# Estimates from a network trained on simulations for materials that may not exist

ML-r2SCAN+rVV10 gives C2/m Ga2O3(100) covered by C2/c Lu2SiO5(20-1) a shortest interfacial contact distance of 1.91 angstrom.
ML-r2SCAN+rVV10 gives Pnnm NiSb2(101) on Ibam SiSe2(110) a shortest interfacial contact distance of 3.02 angstrom.
ML-r2SCAN+rVV10 predicts that P-3m1 ZrS2(0001) covered by Pm-3n Mo3Ge(100) has a shortest interfacial contact distance of 2.40 angstrom.
ML-r2SCAN+rVV10 predicts that P-4m2 AlInAs2(100) [zincblende (110)] on I4mm Pb2ZrTiO6(110) [perovskite (100)] has a shortest interfacial contact distance of 1.79 angstrom.
ML-r2SCAN+rVV10 gives P63/mmc NiAs(10-10) on R-3 CaSnO3(0001) a shortest interfacial contact distance of 2.88 angstrom.
ML-r2SCAN+rVV10 gives P21/c HfO2(10-1) covered by C2/m NbAs2(20-1) a shortest interfacial contact distance of 1.94 angstrom.
ML-r2SCAN+rVV10 predicts that P-3m1 Pr2O3(01-11) on R-3m YOF(01-12) has a shortest interfacial contact distance of 2.23 angstrom.
ML-r2SCAN+rVV10 predicts that P4/nmm LaOF(101) covered by Fm-3m Ag(110) has a shortest interfacial contact distance of 2.34 angstrom.
ML-r2SCAN+rVV10 gives P-421c Pd4S(100) on Pmn21 Cu2MgSiSe4(110) a shortest interfacial contact distance of 2.41 angstrom.
ML-r2SCAN+rVV10 gives P-421m BaSe3(001) on F-43m ZnTe(100), fit 2 a shortest interfacial contact distance of 2.45 angstrom.
ML-r2SCAN+rVV10 predicts that P63/mmc CaIn2P2(0001) covered by Fm-3m NiSi2(111) has a shortest interfacial contact distance of 2.56 angstrom.
ML-r2SCAN+rVV10 gives R-3m AgScO2(01-12) covered by P42/nmc ZrO2(101) a shortest interfacial contact distance of 2.07 angstrom.
ML-r2SCAN+rVV10 predicts that I-42d AgInS2(110) covered by P63/mmc BN(0001), fit 2 has a shortest interfacial contact distance of 3.20 angstrom.
ML-r2SCAN+rVV10 predicts that Pnma BaH2(100) covered by I41/a ZrGeO4(001) has a shortest interfacial contact distance of 1.89 angstrom.
ML-r2SCAN+rVV10 gives R-3c Al2O3(0001) on P63/mcm Ti5Si3(0001) a shortest interfacial contact distance of 2.07 angstrom.
ML-r2SCAN+rVV10 gives P2/c LuTaO4(010) covered by P-4m2 Si3Ge(112) [diamond structure (110)] a shortest interfacial contact distance of 1.75 angstrom.